Compound	Theory	Remark	Electron barrier [eV]
Si–amorphous Ga0.8Ti0.2O1.16N0.29 interface	ML-r2SCAN with hybrid band edges	a learned potential made the glass; this method failed a lab check	-0.02